Machine-learning estimates, not calculations

cubic scandium oxide, La atom occupying a Sc lattice site complexed with a Na atom occupying a Sc lattice site / surrogate HSE06 / complex binding energy for neutral pair from neutral constituents (positive if bound) 0.45 eV
monoclinic HfO2 in P21/c, Cd on Hf's site next to interstitial Fe / ML-estimated HSE06 / complex binding energy for Cd_Hf′′ + Fe_i^{••} → (Cd_Hf-Fe_i)^{×} (positive if bound) 1.67 eV
rocksalt magnesium oxide, interstitial Sb diffusion, q = +3 / ML-predicted HSE06 / migration barrier 2.26 eV
4H-silicon carbide, Be atom occupying a C lattice site complexed with a vanadium atom occupying a Si lattice site / surrogate HSE06 / complex binding energy for neutral pair from neutral constituents (positive if bound) 1.84 eV
diamond-cubic silicon, V_Si-mediated In_Si diffusion, q = -2 / ML-r2SCAN / migration barrier 2.01 eV
α-quartz SiO2 in P3221, I on O's site next to K on Si's site / ML-HSE06 / complex binding energy for Fermi energy at the valence band edge (positive if bound) 4.07 eV
zincblende cadmium telluride, interstitial P diffusion, q = +3 / ML-HSE06 / migration barrier 1 eV
hexagonal boron nitride, Ge atom occupying a B lattice site complexed with a Sn atom occupying a B lattice site / ML-predicted HSE06 / complex binding energy for Ge_B^{•} + Sn_B^{•} → (Ge_B-Sn_B)^{••} (positive if bound) -1.02 eV
TiO2 in I41/amd, Ni migration by the interstitial mechanism, anatase, charge +4 / estimated HSE06 / migration barrier 1.12 eV
zircon-type ZrSiO4, Cr interstitial complexed with a Cr interstitial / estimated HSE06 / complex binding energy for neutral pair from neutral constituents (positive if bound) 1.19 eV
tungstenite (tungsten disulfide) in P6_3/mmc, C atom occupying a S lattice site complexed with a Hf atom occupying a W lattice site / ML-estimated HSE06 (remark: shallow levels aren't counted) / (0/-) charge transition level above the VBM 0.29 eV
θ-alumina, interstitial Cr diffusion, q = +2 / surrogate HSE06 / migration barrier 0.83 eV
baddeleyite (zirconia), As atom occupying an O lattice site complexed with a Ta atom occupying a Zr lattice site / estimated HSE06 / complex binding energy for As_O′ + Ta_Zr^{×} → (As_O-Ta_Zr)′ (positive if bound) 0.41 eV
CuAu-type InGaAs2, B atom occupying a Ga lattice site complexed with a N atom occupying an As lattice site, modeled as an ordered alloy / ML-predicted HSE06 / complex binding energy for neutral pair from neutral constituents (positive if bound) -0.5 eV
fluorite calcium fluoride, Mo atom occupying a Ca lattice site complexed with a vanadium interstitial / surrogate HSE06 (remark: shallow levels aren't counted) / (4+/3+) charge transition level below the CBM 5.92 eV
cubic boron arsenide, C atom occupying an As lattice site complexed with a F interstitial / ML-estimated HSE06 / complex binding energy for C_As′ + F_i^{•} → (C_As-F_i)^{×} (positive if bound) 1.48 eV